FeNb6Ta3Te17 (P-31m, trigonal), (0001) surface by ML-r²SCAN+rVV10 -> surface energy per unit area 0.3 J m-2
BLiSe2SiTe2 (P1, triclinic), (1-10) surface by ML-r²SCAN+rVV10 -> surface energy per unit area 0.5 J m-2
Nb5Ru (P4/mmm, tetragonal), (110) surface by ML-r²SCAN -> surface energy per unit area 2.4 J m-2
Au2CuSbTe4 (I-42m, tetragonal), (101) surface by ML-r²SCAN -> surface energy per unit area 0.2 J m-2